1. tetragonal Ba₃TiS₅(001)/hexagonal boron nitride (0001) stack: ML-r2SCAN+rVV10 with HSE06 band edges valence band offset (Ba₃TiS₅ relative to BN) 2.2 eV
2. tetragonal barium tungstate (001)/tetragonal Ca₄Sb₂O(001) stack: ML-r2SCAN+rVV10 with HSE06 band edges valence band offset (BaWO₄ relative to Ca₄Sb₂O) -4.8 eV
3. α-GaF₃(011̄2)/orthorhombic ScAlN₂(110) [wurtzite (10-10)] stack: ML-r2SCAN+rVV10 with HSE06 band edges valence band offset (GaF₃ relative to ScAlN₂) -4.5 eV
4. zircon-type thorium silicate (100)/cubic potassium chloride (110) stack: ML-r2SCAN+rVV10 with HSE06 band edges valence band offset (ThSiO₄ relative to KCl) 0.2 eV
5. t-ZrO₂(101)/orthorhombic platinum tetrafluoride (100) stack, fit 2: ML-r2SCAN+rVV10 with HSE06 band edges valence band offset (ZrO₂ relative to PtF₄) 0.1 eV
6. tetragonal lanthanum oxybromide (001)/orthorhombic aluminum tantalate (001) stack: ML-r2SCAN+rVV10 with HSE06 band edges valence band offset (LaOBr relative to AlTaO₄) 1.0 eV
7. trigonal Ag₂BaS₂(101̄1)/rhombohedral KNdTe₂(0001) stack: ML-r2SCAN+rVV10 with HSE06 band edges (remark: 4f levels left out) valence band offset (Ag₂BaS₂ relative to KNdTe₂) -0.4 eV
8. tetragonal cadmium tin arsenide (100)/orthorhombic Na₃AgO₂(110) stack: ML-r2SCAN+rVV10 with HSE06 band edges valence band offset (CdSnAs₂ relative to Na₃AgO₂) 0.7 eV
9. cubic strontium titanate (100)/rhombohedral magnesium cyanamide (011̄2) stack: ML-r2SCAN+rVV10 with HSE06 band edges valence band offset (SrTiO₃ relative to MgCN₂) -0.8 eV
10. cubic xenon(111)/hexagonal YCuO₂(101̄0) stack: ML-r2SCAN+rVV10 with HSE06 band edges valence band offset (Xe relative to YCuO₂) -2.6 eV
11. α-CaF₂(111)/CoInSe₂(103) (I4̄2d) stack: ML-r2SCAN+rVV10 with HSE06 band edges valence band offset (CaF₂ relative to CoInSe₂) -4.7 eV
12. rhombohedral RbNdSe₂(101̄4)/tetragonal Si₃Ge(210) [diamond structure (310)] stack: ML-r2SCAN+rVV10 with HSE06 band edges (remark: 4f levels left out) valence band offset (RbNdSe₂ relative to Si₃Ge) -1.4 eV
13. P-3m1 MgCl2(0001) on C2/m Lu2Si2O7(010): ML-r2SCAN+rVV10 with HSE06 band edges valence band offset (MgCl₂ relative to Lu₂Si₂O₇) -2.7 eV
14. R-3m BaGeF6(11-20) on P3121 AlAsO4(01-12): ML-r2SCAN+rVV10 with HSE06 band edges valence band offset (BaGeF₆ relative to AlAsO₄) -1.7 eV
15. rhombohedral calcium cyanamide (011̄2)/rhombohedral ScAlCO(011̄2) stack: ML-r2SCAN+rVV10 with HSE06 band edges valence band offset (CaCN₂ relative to ScAlCO) -2.7 eV
16. tetragonal zinc tin phosphide (101)/cubic sodium bromide (100) stack: ML-r2SCAN+rVV10 with HSE06 band edges valence band offset (ZnSnP₂ relative to NaBr) 2.1 eV